Estimates from a network trained on simulations for real and hypothetical materials:

compound, space group, theory, magnon bandwidth [meV]
monoclinic NiMn14Mg8Sr2O36, "P2/m, No. 10", ML-DFT-r2SCAN, 87
monoclinic CrCaF5, "C2/c, No. 15", ML-r2SCAN+U, 2.9
monoclinic MnAg3F6, "P2_1/c, No. 14", ML-DFT-r2SCAN, 1.83
triclinic FeZnSiO5, "P-1, No. 2", ML-r2SCAN+U, 20.7